Compound & Symmetry & Functional & Interband ε$_{2}$ at 1.5 eV \\
\hline
tetragonal Hg$_{9}$Ca$_{6}$Sr$_{4}$Ba$_{5}$ & I$\bar{4}$2m, No. 121 & ML-r²SCAN & 17.1 \\
Ba2PdPtAu6 & C2/m & ML-r²SCAN & 19.1 \\
orthorhombic ZnMn$_{4}$ & Immm, No. 71 & ML-r²SCAN & 21.0 \\
Zr4MnNbCo & P-1 & ML-r²SCAN & 33.5 \\